crystal & space group & system & theory & result \\
\hline
Br8 Ca1 Cs2 Pa1 & P-1, triclinic & - & ML-r2SCAN+rVV10 & cohesive energy 3.87 eV per atom \\
Ge3 Y5 & Cmmm, orthorhombic & - & ML-DFT-r2SCAN & R(550 nm) 46.4 % \\
P1 Ra3 Sb2 & P-62m, hexagonal & - & ML-r2SCAN+rVV10 & largest gap in the phonon spectrum 126 cm^-1 \\
InI(111) (Cmcm) grown on W2C(010) (Pbcn), coincidence cell 2 & - & - & ML-r2SCAN+rVV10 & shortest interatomic distance across the interface 2.42 Å \\
Al1 Au1 Mg1 Si2 & I-4m2, tetragonal & - & ML-DFT-r2SCAN & opaque-surface solar absorptance α_sol 48.3 % \\
Ba1 Ge7 N12 & R-3, rhombohedral & T/K = 300 & ML-DFT-r2SCAN & heat-capacity-weighted anharmonic phonon linewidth as a percentage of frequency 0.92 \\
Al6 La1 Zn2 & P4/mmm, tetragonal & - & ML-DFT-r2SCAN & reflectivity at the dip 72.3 % \\
Cl6 Li1 Na2 Np1 & R3, rhombohedral & - & ML-r2SCAN+U shifted to the HSE06 gap & estimated absorption onset relative to the band gap 1.000 eV \\